Estimates, from a fitted model

Each compound, then its ML-estimated bulk modulus [GPa]
RbLu(MoO4)2 [C2/c]: 56
Ga2V: 110
Ti0.8V0.2: 105
Au1.02Pd0.8636Ge0.1524Sn1.964: 96
monoclinic FeK3F6 [P2_1/c]: 37.6
Er2Ti2S7: 82
Ga2LuO4: 179
NaHoO2N4: 51
MnS2O6: 32.3
Ca2Cl22Cs12Pb3: 15.8
Mo2La2O9: 90
GdGeSe: 76
NaSb2O6: 102
cubic MnZrNbHf [Im-3m]: 123
As2PdF12: 17.9
TbNdCaO4: 121
Li3La(SbO4)2: 98
Ge7Os3: 182
In2SbO2: 65
Fe2BaDy2O7: 152
WPSi: 214
tetragonal Co10LaV2 [I4/mmm]: 149
CoFe2: 171
O4Y: 96
RuGa8LiMg2Sr4: 49.0
As4SbSn6Y: 55
CuZn(SiO3)2: 107
FeVNb: 208
Ni(BrO3)2: 32.0
Zn3Cs2O4: 63
Ga7Rh3: 137
Ba3Zn2O5: 87